These notes report only estimates from a machine-learned model of what the named methods would give, not calculations or measurements. Some random noise has been added.

Density functional theory with ML-estimated HSE06 hybrid DFT puts the association energy (neutral defects, positive = bound) for H on Ge's site next to Se on Ge's site in diamond-cubic Ge (Fd-3m) at about 2.2 eV.
For interstitial C next to interstitial Ti in zinc-blende GaAs (F-43m), the pairing energy (energy cost of separating the pair) for neutral defects expected from ML-estimated HSE06 hybrid DFT is 2.43 eV.
The ML-estimated HSE06 hybrid DFT result for the trap binding energy (last interstitial only, all species neutral, positive if trapped) of the Pd_i defect attached to a cluster of two Mg substituted next to a vacancy in Ge is 1.52 eV.
The ML-estimated HSE06 hybrid DFT prediction for the E<sub>b</sub> (> 0 is attractive) for neutral pair from neutral constituents of the complex formed by a chromium atom occupying an aluminum lattice site and a chlorine atom occupying a nitrogen lattice site in 2H-AlN is 1.6 eV.
System: oxygen at an interstitial site where Mo$_3$Si meets Ge(111) (remark: an idealized interface); functional: ML-estimated r2SCAN meta-GGA; dopant segregation energy: -0.73 eV.
Applied to a hafnium–arsenic defect pair (Hf(Zr)–As(O)) in zirconium silicate (No. 141), ML-estimated HSE06 hybrid DFT gives the Eb (energy cost of separating the pair) for neutral defects as -0.5 eV.
Within the ML-estimated HSE06 hybrid DFT approximation, the pairing energy (neutral pair from neutral constituents, positive means attraction) for interstitial Cr next to interstitial Cu in zinc-blende SiGe (F-43m, an ordered alloy) takes the value 1.0 eV.
With exchange and correlation described by ML-estimated r2SCAN meta-GGA, the relaxed work of separation (impurity left on the energetically preferred surface) for the Cu(001)/ZrN(001) boundary decorated with nitrogen at a coverage of 0.54 ML (remark: not checked against measurements) is about 1.6 J m-2.
With the ML-estimated r2SCAN meta-GGA functional, the minimum segregation energy (interface minus semiconductor interior, at the most favourable site) for one sodium atom in an interstitial position sitting between the HfN film and the Si(110) surface (remark: an idealized interface) works out to about -0.6 eV.
